EuOHCl in P63mc, no. 186 by ML-hybrid DFT (HSE06) → predicted energy band gap 2.57 eV
Hf2ZrCo4As4 in Pm by ML-hybrid DFT (HSE06) → predicted energy band gap 0.00 eV